Estimates, from a fitted model

For each compound: ML-estimated formation enthalpy [eV/at.]; ML-estimated atomic volume [Å³/atom]
Pu3Ge = -0.56 23.3
PuTe₂S₆ = -0.58 25.0
PuCl₄ = -2.01 27.7
Ag2UO4 = -1.97 14.49
Ga₃Th = -0.54 20.8
AmBr₃ = -2.00 29.6
UK₂Se₄ = -1.38 31.3
Pt₃Th = -1.05 18.37
Th5Sb3 = -0.88 29.7